Output of a DFT surrogate for known or invented materials

formula	method	remark	W_sep [J m⁻²]
W(110) [Im-3m] on a PbSe(100) [Fm-3m] substrate	ML-r²SCAN+rVV10	this method failed a lab check	2.25
Mg(0001) [P63/mmc] on a KCuO2(110) [Cmcm] substrate	ML-r²SCAN+rVV10	this method failed a lab check	3.18